Approximate values from a learned model (not simulated directly)

[ML-r2SCAN+rVV10 with HSE06 band edges] monolayer HfSe2 in contact with Pt(111) (remark: this method failed a lab check): n-type Schottky barrier = 0.49 eV